Machine-learning estimates, not calculations

## 4H-SiC, nickel–beryllium complex (Ni_i–Be_i)
surrogate HSE results
remark: shallow levels aren't counted
trap level E_t − E_v (0/+1): 2.06 eV

## aluminum nitride AlN, hydrogen–niobium complex (H_i–Nb_Al)
estimated HSE results
remark: shallow levels aren't counted
trap level E_t − E_v (-1/0): 4.61 eV

## alpha-quartz SiO2 (space group P3221), interstitial Cu next to interstitial Cu
ML-estimated HSE results
remark: shallow levels aren't counted
trap level E_t − E_v (-2/0): 7.12 eV

## α-Al2O3 (space group R-3c, #167), lithium–lanthanum complex (Li_Al–La_Al)
ML-predicted HSE results
remark: shallow levels aren't counted
trap level E_t − E_v (0/+1): 0.96 eV

## gallium nitride GaN, lithium–gallium complex (Li_i–Ga_i)
surrogate HSE results
remark: shallow levels aren't counted
trap level E_t − E_v (0/+2): 2.95 eV

## 2H-WSe2, nitrogen–magnesium complex (N_i–Mg_W)
ML-predicted HSE results
remark: shallow levels aren't counted
trap level E_t − E_v (-1/0): 0.38 eV

## monoclinic hafnium zirconium oxide HfZrO4 (space group Pc, #7), copper–phosphorus complex (Cu_i–P_Hf), an ordered alloy
ML-estimated HSE results
remark: shallow levels aren't counted
trap level E_t − E_v (-2/0): 4.66 eV

## bixbyite In2O3, manganese–copper complex (Mn_i–Cu_i)
ML-estimated HSE results
remark: shallow levels aren't counted
trap level E_t − E_v (+3/+4): 0.92 eV

## beta-Ga2O3 (space group C2/m, #12), chlorine–carbon complex (Cl_O–C_Ga)
ML-estimated HSE results
remark: shallow levels aren't counted
trap level E_t − E_v (+2/+3): 0.09 eV

## monoclinic HfO2 (space group P2_1/c, #14), scandium–copper complex (Sc_Hf–Cu_Hf)
ML-predicted HSE results
remark: shallow levels aren't counted
trap level E_t − E_v (0/+1): 0.53 eV

## monoclinic ZrO2, silicon–aluminum complex (Si_Zr–Al_Zr)
surrogate HSE results
remark: shallow levels aren't counted
trap level E_t − E_v (0/+1): 0.78 eV

## Ge, nitrogen–bismuth complex (N_i–Bi_Ge)
ML-estimated HSE results
remark: shallow levels aren't counted
trap level E_t − E_v (0/+1): 0.15 eV

## InGaZnO4 (space group P2/m), B on Ga's site next to Sb on Zn's site, an ordered alloy
ML-HSE results
remark: shallow levels aren't counted
trap level E_t − E_v (+2/+3): 2.04 eV

## anatase TiO2, zinc–copper complex (Zn_Ti–Cu_Ti)
ML-HSE results
remark: shallow levels aren't counted
trap level E_t − E_v (-4/-3): 2.05 eV

## A-type La2O3, chromium–yttrium complex (Cr_i–Y_La)
ML-predicted HSE results
remark: shallow levels aren't counted
trap level E_t − E_v (+1/+2): 2.9 eV

## zinc-blende BN, vacancy–rhenium complex (V_B–Re_B)
ML-estimated HSE results
remark: shallow levels aren't counted
trap level E_t − E_v (-3/-2): 5.57 eV

## CuAu-I ordered InGaAs2 (space group P-4m2), Nb on In's site next to Y on Ga's site, an ordered alloy
ML-estimated HSE results
remark: shallow levels aren't counted
trap level E_t − E_v (0/+2): 0.3 eV

## Si, phosphorus–silver complex (P_Si–Ag_Si)
ML-predicted HSE results
remark: shallow levels aren't counted
trap level E_t − E_v (0/+1): 0.31 eV

## zinc-blende GaAs (space group F-43m), Mg on Ga's site next to Mg on Ga's site
estimated HSE results
remark: shallow levels aren't counted
trap level E_t − E_v (-2/-1): 0.27 eV

## rutile SnO2 (space group P42/mnm), F on O's site next to Na on Sn's site
ML-predicted HSE results
remark: shallow levels aren't counted
trap level E_t − E_v (+1/+2): 0.06 eV

## cubic C (space group Fd-3m, #227), copper–fluorine complex (Cu_i–F_C)
estimated HSE results
remark: shallow levels aren't counted
trap level E_t − E_v (+1/+2): 0.84 eV

## cubic Sc2O3 (space group Ia-3), Ca on Sc's site next to N on O's site
ML-estimated HSE results
remark: shallow levels aren't counted
trap level E_t − E_v (+3/+4): 0.24 eV

## cubic BAs (space group F-43m), Be on B's site next to F on As's site
estimated HSE results
remark: shallow levels aren't counted
trap level E_t − E_v (0/+1): 0.83 eV

## zinc oxide ZnO, niobium–gallium complex (Nb_Zn–Ga_Zn)
surrogate HSE results
remark: shallow levels aren't counted
trap level E_t − E_v (+2/+3): 1.6 eV

## tetragonal HfSiO4 (space group I4_1/amd, #141), tellurium–manganese complex (Te_O–Mn_Si)
ML-predicted HSE results
remark: shallow levels aren't counted
trap level E_t − E_v (+2/+3): 1.3 eV

## alpha-quartz GeO2, phosphorus–indium complex (P_O–In_Ge)
estimated HSE results
remark: shallow levels aren't counted
trap level E_t − E_v (+1/+2): 2.51 eV

## magnesium oxide MgO, nitrogen–fluorine complex (N_i–F_O)
ML-predicted HSE results
remark: shallow levels aren't counted
trap level E_t − E_v (0/+1): 2.33 eV